Surrogate-model predictions

Compound & Space group & Case & Theory & Remark & Result \\
\hline
wurtzite GaN & P63mc & Sr in place of one Ga atom next to a H_i interstitial & ML-predicted HSE06 & shallow levels aren't counted & transition level above valence band (+1/0) 0.21 eV \\
rutile GeO2 & - & +4 state of Mo_int & estimated r2SCAN & - & migration barrier 1.72 eV \\